Estimates, from a fitted model

For each compound: ML-estimated coefficient of thermal conductivity [W/m·K]; ML-estimated shear modulus [gigapascals]; ML-estimated compression modulus [gigapascals]; ML-estimated melting point [K]
Si$_{0.98}$B$_{0.02}$: 41, 61, 97, 1454
Y5S6: 13, 39.8, 88, 2119
TlI$_3$: 0.44, 5.8, 10.3, 487
Cd$_2$Sn (Fm-3m): 38, 15.7, 45.6, 532
AgAlB$_4$S$_8$ (F-43m): 2.5, 24.9, 55, 1062
BaLaFeCuS5: 1.2, 27.5, 55, 1379
AgS$_6$Sc$_3$Sr: 1.7, 33.7, 76, 1728
BaY$_2$Tl$_2$Te$_5$: 0.71, 18.8, 29.5, 1459
KLi$_5$S$_3$: 4.9, 25.3, 35.3, 1358
Rb2LaBiTe3O4: 1.0, 19.2, 37.4, 1136
Cs$_{0.4}$InMgRb$_{0.6}$: 2.1, 9.8, 15.8, 790
MoTe$_{1.94}$Ta$_{0.06}$: 8, 25.4, 38.2, 1442
MnNbSe$_3$: 2.8, 29.5, 54, 1431
Zn0.56Ba0.44O: 2.5, 39.8, 97, 1789
TmCoAs: 3.0, 62, 119, 1790
TiC$_{0.392}$Co$_{0.588}$: 9, 82, 186, 1809
CaSc6Ge5: 5.1, 57, 82, 2023
Pr3Al5O12: 7.7, 98, 173, 2097
Na2HfMo3O12: 2.3, 29.0, 71, 1294
NaSnC$_2$O$_4$F: 1.6, 15.2, 28.2, 743
KGaS2: 2.8, 14.3, 31.5, 1174
Na3SnF5: 1.6, 17.4, 33.5, 794
RbY(WO4)2: 2.8, 38.6, 107, 1593
Cu3NbS3.81Se0.19: 3.5, 25.5, 43.6, 1403
In$_{0.1}$AgBi$_{0.9}$Se$_2$: 0.45, 17.9, 55, 1004
Pd$_5$SZn: 28, 51, 149, 1351
Fe2.98O3.25Ga0.75: 4.1, 57, 156, 1682
Cd2Cu2OF6: 1.8, 32.6, 90, 1169
RbBeN: 5.6, 26.7, 46.3, 1217
Cu$_2$PbS$_2$: 0.65, 23.8, 53, 1086
Yb$_2$Gd$_2$Er$_2$Si$_6$O$_{21}$: 3.8, 65, 149, 2114
Tm4SiSn4O16: 2.1, 89, 196, 2009